A fitted model's guesses for real and hypothetical materials (not simulated directly).

We ran ML-r2SCAN+rVV10 with HSE06 band edges on Fe(110)/single-layer TiS3 (remark: this method failed a lab check) and found that its electron barrier is 0.06 eV. When Fm-3m VN(100) on P63/mmc BaNiO3(11-20) is calculated with ML-r2SCAN+rVV10 (remark: this method failed a lab check), the work of separation is 1.88 J/m². We ran ML-r2SCAN on monoclinic lithium magnesium ruthenium oxide Li2MgRuO4 in P2/m and found that its energy of formation is -2.02 eV/atom. We ran ML-r2SCAN on HfPt/ZrO2, with 7 O/nm² at the interface (remark: a learned potential made the glass; this method failed a lab check) and found that its effective work function is 3.86 eV.